## Pd3Fe2Mn3 (P4/mmm, no. 123)
ML-PBEsol results
bulk modulus B_0: 173 GPa

## strontium sulfide (Fm-3m, no. 225), S-site F
ML-r2SCAN+rVV10 with HSE06 band edges results
remark: further charges may be stable
donor level (+1/0) above E_v: 3.4 eV